At the ML-r2SCAN+rVV10 with HSE06 band edges level, Pnma TiSi(110) on R-3m Sr3P2O8(01-12) (remark: this method failed a lab check) shows a Schottky barrier height for electrons of 2.9 eV.

According to ML-r2SCAN+rVV10, BiAgLaO (C2/m, monoclinic) has a predicted VBM–CBM gap of 0.0 eV.

At the ML-r2SCAN and HSE06 level, Fe3Te3O9(TeO3) (I41) shows an ε(0) of 19.

At the ML-r2SCAN+rVV10 level, Pt3P4 (Pca21) shows a predicted VBM–CBM gap of 0.1 eV.

At the ML-r2SCAN meta-GGA level, MgCaLi3Ge4 (Amm2, orthorhombic) shows a bulk modulus B of 47 GPa.

At the ML-r2SCAN meta-GGA level, GaNi3La4 (Pmm2, orthorhombic) shows a predicted VBM–CBM gap of 0.0 eV.

At the ML-r2SCAN meta-GGA level, Au12V4Ti3ScMg4 (Pm, monoclinic) shows a formation energy from the elements of -0.5 eV/atom.

At the ML-r2SCAN+rVV10 level, Cd4TeS3 (R3m) (at 300 K) shows an isotopically pure lattice thermal conductivity of 4 W m-1 K-1.

At the ML-r2SCAN meta-GGA level, Al3WVSc (P21/m, monoclinic) shows a bare plasma frequency ωpl of 2.6 eV.

According to ML-r2SCAN+rVV10 with HSE06 band edges, TaN (100)/ML InSe (remark: this method failed a lab check) has a Schottky barrier height for electrons of 0.6 eV.

According to ML-HSE06 on a learned potential's paths, N migration by the vacancy mechanism in InAl7N8 (Cm) (charge: -3, path: the easiest) has a diffusion energy barrier of 2.7 eV.

According to ML-r2SCAN meta-GGA, the WMo3Gd4N12(11-1) surface (C2/c, monoclinic) (from the bulk band edges) has an ionization energy of 5.1 eV.

At the ML-r2SCAN meta-GGA level, ZrCa in contact with a-HfO2 (remark: a learned potential made the glass) shows an unrelaxed work of adhesion of 3.0 J m⁻².

At the ML-r2SCAN+rVV10 level, I4/mcm Co2B(101) on Pm-3m SrZrO3(110) (remark: this method failed a lab check) shows an interface separation energy of 1.8 J m⁻².

At the ML-r2SCAN meta-GGA level, glassy La0.47Al0.33Ta0.2O1.7 (remark: a learned potential made the glass) shows a formation energy of -3.4 eV/atom.

At the ML-r2SCAN meta-GGA level, GaK3P2 (Ibam, orthorhombic) shows a predicted VBM–CBM gap of 1.4 eV.